Surrogate-model predictions

ML-predicted r²SCAN+rVV10 gives PdCoO2(01-15) grown on Rb2O(111) (remark: this method failed a lab check: work of separation) a work of separation of 0.96 J/m².
ML-predicted r²SCAN+rVV10 predicts that TiN(100) grown on HoHg(100) has a work of separation of 2.11 J/m².
ML-predicted r²SCAN+rVV10 gives TiO(001) grown on RuO2(100) a work of separation of 5.01 J/m².
ML-predicted r²SCAN+rVV10 predicts that MgTe2(100) grown on Cs2PbCl6(110) has a work of separation of 0.45 J/m².
ML-predicted r²SCAN+rVV10 predicts that ScPtSb(110) grown on CuAlSe2(110) has a work of separation of 0.99 J/m².
ML-predicted r²SCAN+rVV10 predicts that BaO(100) grown on CaHI(001) has a work of separation of 0.26 J/m².
ML-predicted r²SCAN+rVV10 predicts that P63/mmc ZrNi3(10-11) on P63/mmc Os(0001) has a work of separation of 4.87 J/m².
ML-predicted r²SCAN+rVV10 gives Ag(100) grown on CuNbO3(110) (remark: this method failed a lab check: work of separation) a work of separation of 0.97 J/m².
ML-predicted r²SCAN+rVV10 predicts that Pm-3m FeRh(110) on Pm-3m RuAl(111) has a work of separation of 4.35 J/m².
ML-predicted r²SCAN+rVV10 predicts that IrO2(101) grown on NdAlO3(0001) (remark: this method failed a lab check: work of separation) has a work of separation of 2.08 J/m².
ML-predicted r²SCAN+rVV10 predicts that Pd7Se2(001) grown on BaSrTi2O6(100) [perovskite (110)] (remark: this method failed a lab check: work of separation) has a work of separation of 0.91 J/m².
ML-predicted r²SCAN+rVV10 predicts that Fm-3m RbF(100) on P-4m2 InGaP2(100) [zincblende (110)] has a work of separation of 0.41 J/m².